{"compound": "Zn0.4375Cd0.5625Se/CdS0.6875Se0.3125 heterostructure (substrate: InP(110))", "method": "ML-HSE06+SOC", "remark": "this method failed a lab check", "conduction band offset Ec(CdS0.6875Se0.3125) − Ec(Zn0.4375Cd0.5625Se) [eV]": -0.2}